rhombohedral K3TaSe3S (No. 160), neutral vacant Se site, at the Se-rich extreme
functional: ML-r²SCAN
defect formation enthalpy ΔHf: 3.94 eV

LiBe2GaTe4 (I-42m), neutral Te vacancy, Te-rich
functional: ML-r²SCAN
defect formation enthalpy ΔHf: 2.95 eV

Zr6CP2 (C2/m), neutral P vacancy, P-rich
functional: ML-r²SCAN
defect formation enthalpy ΔHf: 4.59 eV

monoclinic NaCaHgAlS4 (No. 7), neutral vacant Na site, at the Na-rich extreme
functional: ML-r²SCAN
defect formation enthalpy ΔHf: 3.65 eV